Estimates for ideal, clean interfaces

Na2PtO2(011)/zirconium silicate (110) by estimated r2SCAN+rVV10 -> work of separation 0.61 J/m²
TbZn(111)/iridium monosilicide (101) by estimated r2SCAN+rVV10 -> work of separation 3.28 J/m²
I41md NbP(101) on Fd-3m ZnAl2O4(111) by estimated r2SCAN+rVV10 (remark: this method failed a lab check: work of separation) -> work of separation 1.85 J/m²
Pm-3m LaMg(110) on Fd-3m ZnAl2O4(100) by estimated r2SCAN+rVV10 (remark: this method failed a lab check: work of separation) -> work of separation 2.97 J/m²